Crystal & Functional & Remark & Interfacial work of separation [J/m²] \\
\hline
P$\bar{3}$m1 SnSe$_2$(0001)/P$\bar{3}$m1 CaCd$_2$P$_2$(0001) interface & ML-r²SCAN+rVV10 & this method failed a lab check & 0.55 \\
Im-3m W(110) on I41/amd YAsO4(110), fit 2 & ML-r²SCAN+rVV10 & this method failed a lab check & 1.94 \\
I4mm Pb2ZrTiO6(100) [perovskite (110)] on R3m ZrCl2(0001), fit 2 & ML-r²SCAN+rVV10 & this method failed a lab check & 0.33 \\
Im$\bar{3}$m K(110)/P6$_3$/mmc MoS$_2$(0001) interface, fit 2 & ML-r²SCAN+rVV10 & this method failed a lab check & 0.67 \\
R$\bar{3}$c Zr$_3$O(10$\bar{1}$1)/P6$_3$/mmc K$_3$Bi(0001) interface & ML-r²SCAN+rVV10 & this method failed a lab check & 1.02 \\
Fm-3m Na2Te(110) on F-43m ZnTe(110) & ML-r²SCAN+rVV10 & this method failed a lab check & 0.54 \\
Pnma ThSe$_2$(001)/C2/c Nb$_2$O$_5$(100) interface & ML-r²SCAN+rVV10 & this method failed a lab check & 0.83 \\
P$\bar{3}$m1 Ge$_2$Sb$_2$Te$_5$(0001)/Fm$\bar{3}$m Li$_2$Se(111) interface & ML-r²SCAN+rVV10 & this method failed a lab check & 0.27 \\